Machine-learning estimates (not calculations)

## YMg2ScTl2Cl12 (P-31c, No. 163)
ML-HSE06 results
predicted band gap: 5.0 eV